Task: estimate the ML-r2SCAN+D3 result for amorphous Ge27Si13Se45Te15 (remark: a learned potential made the glass).
Answer: estimated bandgap without tail states 1.51 eV